The numbers that follow are not calculations or measurements: all are machine-learned estimates of what the specified method would give. Some random noise has been added.

With the ML-predicted HSE06 functional, the interstitial-to-cluster binding energy for interstitial B attached to the vacancy-dopant cluster Bi3V in germanium (remark: all defects neutral) works out to 2.7 eV.
Entry for one B atom in an interstitial position sitting between the amorphous Sc0.9Hf0.1O1.55 film and the Si(001) surface (remark: an idealized interface; a learned potential made the glass): ML-predicted r2SCAN interfacial dopant segregation energy = about -2.7 eV.
For reference, the ML-predicted HSE06 defect-pair binding energy (all species neutral, positive for attraction) for Ta on a host lattice site as a nearest neighbour of Mo on the Si sublattice in Si is 2.9 eV.
The ML-predicted r2SCAN+rVV10 prediction for the relaxed separation work of the Nb(110)/rock salt-type LiF(110) stack with S at an areal density of 3.0 nm^-2 between the layers (remark: this method failed a lab check: a work of adhesion's change between two substrates) is 0.5 J/m².
The ML-predicted r2SCAN functional places the relaxed work of separation for K(110) deposited over 7.5 atoms/nm² of C on MoC(10-11) (tungsten carbide structure) (remark: not checked against measurements) at 1.1 J/m².
For the pair dissociation energy (energy needed to split the neutral pair into isolated neutral defects) of Sc occupying one Si site and a single Co atom replacing Si on neighbouring sites in Si, ML-predicted HSE06 yields about 1.7 eV.
Method: ML-predicted HSE06; property: binding energy (cost of moving the two defects far apart, all species neutral); structure: the W-on-Si substitution and a single Pt atom replacing Ge in adjacent positions in the SiGe, ordered as zinc blende (the real alloy is random) lattice; value: 0.7 eV.
ML-predicted r2SCAN relaxed work of separation (impurity left on the energetically preferred surface) for MoB2(10-14) (rhombohedral MoB2 structure) covered first with 4.3 Al atoms per square nanometre and then with Sn(100) (remark: not checked against measurements): 1.1 J/m².
